Q: What does ML-DFT-HSE06 give for Pd(TeO3)2 (010) in #14 (from the bulk band edges)?
A: The IP is 9.20 eV.

Q: What does ML-r2SCAN+rVV10 give for the 1L-BiOBr/aluminum(111) interface?
A: The work of separation without relaxation is 0.29 J/m^2.

Task: estimate the ML-r2SCAN+rVV10 result for Y3In3Hg3WO15 in P-1.
Answer: predicted band gap 1.89 eV

Q: What does ML-r2SCAN with hybrid band edges give for an a-TaScO4 gate dielectric on gallium nitride (remark: a learned potential made the glass; this method failed a lab check)?
A: The electron barrier height is 1.60 eV.

Task: estimate the ML-DFT-r2SCAN result for crystalline NbN on amorphous HfO2 with 7 O/nm² between them (remark: a learned potential made the glass).
Answer: ideal work of separation with unrelaxed surfaces 4.07 J/m^2

Task: estimate the ML-DFT-r2SCAN result for sodium orthoniobate (Na3NbO4) in #217.
Answer: compression modulus 79 GPa

Q: What does ML-r2SCAN+rVV10 give for hexagonal gallium nitride (10-10) grown on cubic sodium telluride (111) (remark: this method failed a lab check)?
A: The interface separation energy is 0.72 J/m^2.

Task: estimate the ML-r2SCAN, without spin-orbit coupling, over all directions result for Cu3TaTe2Se2 in #35.
Answer: average electron effective mass 0.99 m_0

Q: What does an ML model of the study of adsorption in HSE06+D4 (starting from r2SCAN's structures) give for the (0001) surface plane of molybdenum gold arsenide (Mo3Au2As2) in #194?
A: The CO adsorption energy (HSE06+D4) is -0.73 eV.

Q: What does ML-DFT-r2SCAN give for a neutral vacancy on the oxygen sublattice (V_O) in gallium lutetium oxide (GaLu7O12) in #24 (O-rich)?
A: The defect formation enthalpy ΔHf is 5.74 eV.

Q: What does ML-r2SCAN+rVV10 give for amorphous Ti0.44Si0.41Sc0.15O0.807N0.745 (remark: a learned potential made the glass)?
A: The formation energy E_f is -2.31 eV/atom.

Q: What does ML-DFT-r2SCAN give for intermetallic Nb3Zn2In3 in #189?
A: The predicted band gap is 0.00 eV.

Task: estimate the ML-DFT-r2SCAN result for Tl solute in Cu at 400 K.
Answer: ΔG_seg at grain boundaries -0.77 eV

Q: What does ML-r2SCAN+D3 give for amorphous Si21S6Se73 (remark: a learned potential made the glass)?
A: The energy of formation is -0.24 eV/atom.

Task: estimate the ML-DFT-r2SCAN result for sodium selenite (Na2SeO3) in #150.
Answer: effective mass of holes 4.5 m_0

Task: estimate the ML-HSE06 on a learned potential's paths result for Mg_i diffusion in lutetium magnesium tungsten nitride (Lu2Mg3W3N10) in #148 (ion charge: 2, path: the easiest).
Answer: activation energy for migration 1.09 eV

Q: What does ML-DFT-r2SCAN give for intermetallic MgAuGa2 in #63?
A: The modulus of rigidity (G) is 34.0 GPa.

Q: What does ML-r2SCAN+rVV10 give for the SnNCl bilayer (remark: this method failed a lab check)?
A: The separation work is 0.231 J/m^2.

Task: estimate the ML-G0W0 with spin-orbit coupling result for Y3Ga5O12 garnet.
Answer: predicted band gap 6.07 eV

Q: What does ML-HSE06 + SOC give for In0.125Al0.1875Ga0.6875N/In0.1875Al0.0625Ga0.75N on GaN(10−10) (remark: this method failed a lab check)?
A: The CBM of In0.1875Al0.0625Ga0.75N relative to In0.125Al0.1875Ga0.6875N is -0.26 eV.

Task: estimate the ML-DFT-r2SCAN result for CuBeBSe3 in #122 (temperature: 300).
Answer: average lattice thermal conductivity κL at 300 K without isotope scattering (Boltzmann transport equation, r2SCAN) 12.2 W/m-K

Q: What does ML-DFT-r2SCAN give for Sn3Ru on a-HfSiO4, interfacial oxygen 7 nm⁻² (remark: a learned potential made the glass; this method failed a lab check)?
A: The metal gate effective work function is 4.90 eV.

Q: What does ML-vdW-DF-cx give for BO(OH) in #5?
A: The formation enthalpy is -1.93 eV/atom.

Task: estimate the ML-DFT-r2SCAN result for Co3Nb on a-HfO2 (remark: a learned potential made the glass; this method failed a lab check).
Answer: metal gate effective work function 4.08 eV

Task: estimate the ML-DFT-r2SCAN result for the (102) surface of LiLaTiO4 in P4/nmm (from the bulk band edges).
Answer: IP 5.89 eV

Q: What does ML-DD-RSH-CAM give for the selenium self-interstitial (Se_i) in copper gallium selenide (CuGaSe2) in #122 (remark: further charges may be stable)?
A: The transition level ε(+/0) measured from the VBM is 0.46 eV.

Task: estimate the ML-r2SCAN+rVV10 with HSE06 band edges result for tetragonal lanthanum oxyfluoride (100) on Zn2Si(111) (Fm-3m).
Answer: VBM of LaOF relative to Zn2Si -3.74 eV

Q: What does ML-DFT-r2SCAN give for Y10Lu4Sc5Te16Se5N in P4mm?
A: The compression modulus is 62 GPa.

Task: estimate the ML-DFT-r2SCAN result for potassium rhodium germanide (K2Rh2Ge) in #71.
Answer: electron-phonon resistivity at 300 K 23.0 μΩ cm

Task: estimate the ML-r2SCAN+rVV10 result for a neutral vacancy on the cesium sublattice (V_Cs) in cesium aluminum sulfide (CsAlS2) in #140 (Cs-rich).
Answer: defect formation enthalpy ΔHf 4.57 eV

Q: What does ML-r2SCAN+rVV10 give for AgB5Se8 in #216 (at 300 K)?
A: The lattice thermal conductivity without isotope scattering is 2.09 W/m-K.

Task: estimate the ML-r2SCAN+rVV10 result for tetragonal zinc indium telluride (100) grown on orthorhombic Ta3I7(001) (remark: this method failed a lab check).
Answer: interface separation energy 0.12 J/m^2